The (11-20) surface of Rb6SeI4 [R-3c, #167] was studied in ML-r²SCAN, where its ionization potential (IP) equals 3.67 eV.
The (111) surface of CaNd2MnO5 [I4/mcm] was studied in ML-r2SCAN+U (remark: 4f levels left out), where its ionization potential (IP) equals 3.90 eV.
The (01-11) surface of BeSi4Te [P3m1, #156] was studied in ML-r²SCAN, where its ionization potential (IP) equals 4.93 eV.
The (210) surface of CsNH2SO3 (caesium sulfamate) [Pnma, #62] was studied in ML-r²SCAN, where its ionization potential (IP) equals 6.63 eV.
The (11-2) surface of Ba3Hf2Zr4Zn3N12 [P-1] was studied in ML-r²SCAN, where its ionization potential (IP) equals 3.36 eV.
Within ML-r²SCAN, the (11-24) surface of Sr4Bi2O9 [P63/mmc, #194] is found to have an ionization potential (IP) of 4.58 eV.
Within ML-r²SCAN, the (100) surface of BaCa3Ti4O12 [P4/mmm] is found to have an ionization potential (IP) of 5.32 eV.
The (001) surface of ordered Mg0.5Zn0.5Cl2 [I41/a, #88] was studied in ML-r²SCAN, where its ionization potential (IP) equals 8.30 eV.
The (10-13) surface of K8Pb3CdCl16 [P-6c2, #188] was studied in ML-r2SCAN+rVV10, where its ionization potential (IP) equals 6.04 eV.
The (001) surface of PbHf2O5 [Pmmn] was studied in ML-r²SCAN, where its ionization potential (IP) equals 4.97 eV.
Within ML-r²SCAN, the (10-11) surface of Cu2MgTe2 [R-3m] is found to have an ionization potential (IP) of 4.41 eV.
The (0001) surface of Y2Se2S [R-3m, #166] was studied in ML-r2SCAN+rVV10, where its ionization potential (IP) equals 6.96 eV.
Within ML-r²SCAN, the (010) surface of ZnMgAlO3 [Imm2, #44] is found to have an ionization potential (IP) of 4.24 eV.
Within ML-r2SCAN+U, the (10-1) surface of NaLiSrMgF6 [P21] is found to have an ionization potential (IP) of 8.19 eV.
Within ML-r2SCAN+U+rVV10, the (100) surface of GeMoTcO7 [Pnnm, #58] is found to have an ionization potential (IP) of 7.12 eV.
Within ML-r2SCAN+rVV10, the (10-14) surface of NaNdSe2 [R-3m, #166] (remark: 4f levels left out) is found to have an ionization potential (IP) of 5.17 eV.
Within ML-r²SCAN, the (10-11) surface of SrLiO2 [P63/mmc, #194] is found to have an ionization potential (IP) of 2.91 eV.
Within ML-r²SCAN, the (010) surface of Ba5Sb2O2 [Ima2, #46] is found to have an ionization potential (IP) of 2.19 eV.
The (001) surface of matlockite-type strontium fluoride iodide was studied in ML-r2SCAN+rVV10, where its ionization potential (IP) equals 7.10 eV.
Within ML-r²SCAN, the (100) surface of Ba7Sr3La3Mg6F41 [P-1, #2] is found to have an ionization potential (IP) of 7.93 eV.
Within ML-r²SCAN, the (100) surface of Ga2CdSiTe2S2 [C2, #5] is found to have an ionization potential (IP) of 5.27 eV.
The (010) surface of KBiCdTe3 [Cmcm, #63] was studied in ML-r²SCAN, where its ionization potential (IP) equals 3.74 eV.
Within ML-r2SCAN+rVV10, the (100) surface of BaBi2S4 [Pnma, #62] is found to have an ionization potential (IP) of 4.81 eV.
The (010) surface of InGaSnTe [Cc, #9] was studied in ML-r2SCAN+rVV10, where its ionization potential (IP) equals 4.66 eV.